# Predictions of a model fitted to DFT for real and hypothetical materials

Calculations on CrRuPd4 (C2/m) with ML-r²SCAN yield a states at the Fermi level of 1.02 per eV per atom.
With ML-r²SCAN, we obtain for CaAgZnAl (F-43m) a states at Fermi level of 0.330 per eV per atom.
With ML-r2SCAN+rVV10 shifted to the HSE06 gap, we obtain for Br1 Cd1 Sb1 Sr1 (R-3m) a birefringence at 589 nm of 0.34.
With ML-r²SCAN, we obtain for B4 La1 Os4 (P42/n) an interband ε2 (1 eV) of 15.5.